{"formula": "CdSrSb₄F₂₄", "sg": "Ima2", "xc": "ML-r2SCAN+rVV10 shifted to the HSE06 gap", "predicted onset above band gap [eV]": 0.43}
{"formula": "PuHgAs₂O₈", "sg": "P2₁", "xc": "ML-r2SCAN shifted to the HSE06 gap", "predicted onset above band gap [eV]": 0.08}
{"formula": "Si₃H₁₄F₅O", "sg": "P1̄", "xc": "ML-r2SCAN+rVV10 shifted to the HSE06 gap", "predicted onset above band gap [eV]": 0.19}
{"formula": "C₁₂H₈N₂O₄Se₂", "sg": "C2/c", "xc": "ML-r2SCAN+rVV10 shifted to the HSE06 gap", "predicted onset above band gap [eV]": 0.07}
{"formula": "Ag₂Mg₃La₃NaF₁₈", "sg": "F4̄3m", "xc": "ML-r2SCAN shifted to the HSE06 gap", "predicted onset above band gap [eV]": 0.96}
{"formula": "RbEuB₃H₁₂", "sg": "P2₁2₁2", "xc": "ML-r2SCAN shifted to the HSE06 gap", "predicted onset above band gap [eV]": 0.07}
{"formula": "CuZr₂SrGe₄O₁₄", "sg": "C2", "xc": "ML-r2SCAN+rVV10 shifted to the HSE06 gap", "predicted onset above band gap [eV]": 0.25}
{"formula": "Ba2PuHfO6", "sg": "R-3", "xc": "ML-r2SCAN shifted to the HSE06 gap", "predicted onset above band gap [eV]": 0.20}
{"formula": "K₂HAt", "sg": "P4/nmm", "xc": "ML-r2SCAN shifted to the HSE06 gap", "predicted onset above band gap [eV]": 0.07}
{"formula": "CaH₄P₂O₄", "sg": "P3m1", "xc": "ML-r2SCAN+rVV10 shifted to the HSE06 gap", "predicted onset above band gap [eV]": 0.25}
{"formula": "PbSnHf₂Lu₂O₁₁", "sg": "I4₁md", "xc": "ML-r2SCAN shifted to the HSE06 gap", "predicted onset above band gap [eV]": 0.44}
{"formula": "PbFeCdMn₂YO₇", "sg": "Ima2", "xc": "ML-r2SCAN+U shifted to the HSE06 gap", "predicted onset above band gap [eV]": 0.36}